Surrogate-model predictions

monoclinic hafnium zirconate in Pc, #7, Ge(Hf)-K(i) associate, an ordered alloy
functional: surrogate HSE06
remark: shallow levels aren't counted
charge-state transition level (+/-) referenced to the VBM: 4.06 eV

wurtzite aluminium nitride in P6_3mc, #186, Zr(Al)-O(i) associate
functional: surrogate HSE06
remark: shallow levels aren't counted
charge-state transition level (+/-) referenced to the VBM: 2.4 eV

θ-aluminum(III) oxide, La(Al)-P(O) associate
functional: estimated HSE06
remark: shallow levels aren't counted
charge-state transition level (4+/3+) referenced to the VBM: 0.6 eV